CaCoO3 [Cmcm, #63], Ca/Co site exchange, charge: 0 by ML-r2SCAN meta-GGA → antisite pair formation energy (nearby sites) 3.8 eV
Cs4VSe4 [P-43n, #218], V/Cs site exchange, charge: 0 by ML-r2SCAN+rVV10 → antisite pair formation energy (nearby sites) 3.5 eV
MoP2 [Cmc21, #36], Mo/P site exchange, charge: 0 by ML-r2SCAN meta-GGA → antisite pair formation energy (nearby sites) 4.9 eV
MgMoO4 [P2/c, #13], Mo/Mg site exchange, charge: 0 by ML-r2SCAN meta-GGA → antisite pair formation energy (nearby sites) 3.5 eV